Formula, Method, Energy per unit area to separate the interface into unrelaxed slabs [J m⁻²]
Ni(111) contact to monolayer MoTe₂, ML-r²SCAN+rVV10, 1.37
As(0001) contact to monolayer ZrS₂, ML-r²SCAN+rVV10, 0.31
monolayer ZrS2 on Pd(111), ML-r²SCAN+rVV10, 1.60
TiN(100) contact to monolayer MoSe₂, ML-r²SCAN+rVV10, 0.73
Bi(011̄2) contact to monolayer BiOCl, ML-r²SCAN+rVV10, 0.24
Cr(110) contact to monolayer phosphorene, ML-r²SCAN+rVV10, 5.05
Ag(111) contact to monolayer ZrNCl, ML-r²SCAN+rVV10, 0.42
monolayer SnSe2 on NiSi2(110), ML-r²SCAN+rVV10, 0.51
Os(101̄0) contact to monolayer PtTe₂, ML-r²SCAN+rVV10, 2.29
NiSi₂(110) contact to monolayer MoSe₂, ML-r²SCAN+rVV10, 0.37
monolayer phosphorene on AuAl2(111), ML-r²SCAN+rVV10, 1.03
Cd(0001) contact to monolayer GaTe, ML-r²SCAN+rVV10, 0.35